Machine-learning estimates for possibly hypothetical materials

At the ML-r²SCAN, averaged at 300 K, over all directions level, Sr2PoF2 (I4/mmm, #139) shows a mean hole effective mass m_h* of 0.55 mₑ. At the ML model of a dielectric-dependent hybrid with spin–orbit coupling level, the β-Ga1.25Al0.75O3/β-Al1.5In0.25Ga0.25O3 heterojunction, coherently strained to (001)-oriented β-AlGaO3 (remark: this method failed a lab check) shows an electron barrier from β-Al0.75Ga1.25O3 into β-Al1.5In0.25Ga0.25O3 of 0.18 eV. According to ML-hybrid DFT (HSE06), Hf2Pd2GaSb (110) (I-42d, #122) (from the bulk band edges) has an ionization potential of 4.34 eV. According to ML-r²SCAN+rVV10, monolayer GaSe on Rh(111) has an ideal work of separation (unrelaxed) of 1.15 J m-2. According to ML-DFT-PBEsol, YCoZn (P63/mmc, #194) has a room-temperature resistivity of 46.2 μΩ·cm. At the ML-DFT (r2SCAN) level, the Al–Zn antisite pair in ZnAl2O4 (Fd-3m, #227) (charge: 0) shows a formation energy of a close antisite pair of 0.87 eV. At the ML-DFT (r2SCAN) level, La0.54Si0.41Al0.05O1.71 glass (remark: a learned potential made the glass) shows an estimated gap with tail states of 4.48 eV. According to ML-DFT (r2SCAN), V2RuGa (C2/m, #12) has an unscreened plasma frequency of 2.53 eV.